ordered YGaSe₀.₅S₁.₅ in P1̄, no. 2 / ML-r2SCAN+rVV10 / lattice vibrational free energy at 200 K: 6.0 meV atom⁻¹
Ga3AlN4 in I-4m2 / ML-r2SCAN meta-GGA / lattice vibrational free energy at 200 K: 77.1 meV atom⁻¹
InBi₃Te₆ in Cmc2₁, no. 36 / ML-r2SCAN+rVV10 / lattice vibrational free energy at 200 K: -32.3 meV atom⁻¹
Ag₁₂Nb₄Se₈S₇O in P1, no. 1 / ML-r2SCAN+rVV10 / lattice vibrational free energy at 200 K: -2.0 meV atom⁻¹
Zr₂H₄SeSO₁₂ in Pm, no. 6 / ML-r2SCAN meta-GGA / lattice vibrational free energy at 200 K: 115.4 meV atom⁻¹
TaMnSr₂O₆ in I4/mmm, no. 139 / ML-r2SCAN+U / lattice vibrational free energy at 200 K: 45.3 meV atom⁻¹
C₁₁H₁₆N₂O₂S in P1̄, no. 2 / ML-r2SCAN meta-GGA / lattice vibrational free energy at 200 K: 201.0 meV atom⁻¹
Co₂BaO₄ in P2₁/m, no. 11 / ML-r2SCAN+U / lattice vibrational free energy at 200 K: 63.8 meV atom⁻¹
Ga₇Te₁₀ in R32, no. 155 / ML-r2SCAN+rVV10 / lattice vibrational free energy at 200 K: -11.6 meV atom⁻¹
NbTaSr₂O₇ in P1, no. 1 / ML-r2SCAN meta-GGA / lattice vibrational free energy at 200 K: 48.1 meV atom⁻¹
Mo₂Cu₃O₉ in Pnma, no. 62 / ML-r2SCAN meta-GGA / lattice vibrational free energy at 200 K: 53.8 meV atom⁻¹
ZrPtS₄ in I4₁md, no. 109 / ML-r2SCAN meta-GGA / lattice vibrational free energy at 200 K: 25.2 meV atom⁻¹
GaAlSbSe in P-3m1 / ML-r2SCAN+rVV10 / lattice vibrational free energy at 200 K: 6.2 meV atom⁻¹
Al₆Mn₆Nb in P6/mmm, no. 191 / ML-r2SCAN meta-GGA / lattice vibrational free energy at 200 K: 32.0 meV atom⁻¹
NiTe in P63/mmc / ML-r2SCAN meta-GGA / lattice vibrational free energy at 200 K: -6.8 meV atom⁻¹
CsAlCl4 in Pnma / ML-r2SCAN+rVV10 / lattice vibrational free energy at 200 K: -4.0 meV atom⁻¹
W₇Zn in Im3̄m, no. 229 / ML-r2SCAN meta-GGA / lattice vibrational free energy at 200 K: 10.6 meV atom⁻¹
BiCr₈Ta₇F₄₈ in P2₁/c, no. 14 / ML-r2SCAN+U / lattice vibrational free energy at 200 K: 31.3 meV atom⁻¹
BaCaLaBiO6 in Pc / ML-r2SCAN meta-GGA / lattice vibrational free energy at 200 K: 35.6 meV atom⁻¹
CsPrS2 in R-3m / ML-r2SCAN+rVV10 / lattice vibrational free energy at 200 K: -3.4 meV atom⁻¹
Ag2MgTiSe4 in I-4 / ML-r2SCAN meta-GGA / lattice vibrational free energy at 200 K: -8.1 meV atom⁻¹
half-Heusler NiZrSi / ML-r2SCAN meta-GGA / lattice vibrational free energy at 200 K: 30.1 meV atom⁻¹
BiScBa₂O in P2₁/m, no. 11 / ML-r2SCAN+rVV10 / lattice vibrational free energy at 200 K: -7.9 meV atom⁻¹
SnCaSb₂S₆ in C2/c, no. 15 / ML-r2SCAN+rVV10 / lattice vibrational free energy at 200 K: 8.9 meV atom⁻¹